Surrogate-model predictions

compound	functional	ideal work of separation [J/m^2]
film of TaGe2(10-11) [P6_222] on TiO(20-1) [C2/m]	estimated r2SCAN+rVV10	2.3
film of Tm(10-10) [P6_3/mmc] on CuMnAs(001) [P4/nmm]	estimated r2SCAN+rVV10	3.3